{"formula": "Ia-3 Y2O3(110)/C2/c BiVO4(010) junction", "xc": "ML-r²SCAN+rVV10 with HSE06 band edges", "valence band offset ΔEv (positive if lower in BiVO4) [eV]": -0.25}
{"formula": "Fm-3m SrSe(100)/R-3m CuCrO2(1-102) junction", "xc": "ML-r²SCAN+rVV10 with HSE06 band edges", "valence band offset ΔEv (positive if lower in CuCrO2) [eV]": 0.28}
{"formula": "I4_1/amd ZrSiO4(100)/Fd-3m Ge(100) junction", "xc": "ML-r²SCAN+rVV10 with HSE06 band edges", "valence band offset ΔEv (positive if lower in Ge) [eV]": -4.66}
{"formula": "Pm-3m KZnF3(100)/Fm-3m SnF3(100) junction", "xc": "ML-r²SCAN+rVV10 with HSE06 band edges", "valence band offset ΔEv (positive if lower in SnF3) [eV]": -1.27}